Surrogate-model predictions

According to surrogate r²SCAN+rVV10, the tetragonal VNi3(112)/orthorhombic CaBr2(010) interface (remark: this method failed a lab check: work of separation) has a work of separation of 0.8 J/m². According to surrogate r²SCAN+rVV10, the cubic NaF(100)/hexagonal AcCl3(10-10) interface has a work of separation of 0.2 J/m².